Estimates, from a fitted model

# ML-estimated formation enthalpy [eV/atom]; ML-estimated modulus of compression [GPa]; ML-estimated Debye temperature [kelvin]; ML-estimated volume per atom [Å³ per atom]; ML-estimated tensile modulus [gigapascals]
YGe3 | -0.53, 78, 326, 19.80, 110
NiPt2 | -0.07, 247, 297, 13.78, 228
BaMo6Se8 | -0.8, 53, 224, 21.9, 70
K5Ga3F14 | -3.1, 32.1, 303, 14.65, 43.9
lanthanum monohydride (LaH) | -0.58, 51, 263, 20.3, 72
YMn4Pd | -0.28, 104, 319, 16.28, 127
FeSiRuPt | -0.42, 250, 321, 13.29, 214
S2O5 | -1.2, 9.2, 217, 16.01, 16.3
SmO2 | -3.3, 167, 418, 13.38, 174
Eu4Tm2O9 | -3.7, 135, 365, 15.13, 160
SiPd3 | -0.62, 181, 320, 13.99, 168
RbLa3Be2O7 | -3.3, 98, 393, 13.93, 136
Zn2Sb | -0.04, 52, 201, 22.0, 45.9
Fe3Sb5O12 | -1.5, 53, 296, 14.74, 66
FeBrO | -1.3, 32.6, 234, 18.41, 47.4
FeP0.0182N0.8918 | -0.23, 198, 504, 9.82, 189